Predictions of a model fitted to DFT:

According to ML-r2SCAN+rVV10 with HSE06 band edges, a hexagonal Ti2GaC(0001)/tetragonal Bi2O2Se(101) Schottky contact, lattice match 2 (remark: this method failed a lab check) has an electron injection barrier of -0.61 eV.

According to ML-DFT (r2SCAN), Hg in the Ni matrix (T = 850 K) has a GB segregation free energy of -0.78 eV.